Estimates for ideal, clean interfaces

{"formula": "P6/mmm NdGa2(0001) on F-43m InP(110)", "xc": "ML-estimated r2SCAN+rVV10", "remark": "this method failed a lab check: work of separation", "work of separation [J/m²]": 1.96}
{"formula": "P6/mmm HfB2(10-11) on Fm-3m Na2O(110)", "xc": "ML-estimated r2SCAN+rVV10", "remark": "this method failed a lab check: work of separation", "work of separation [J/m²]": 1.55}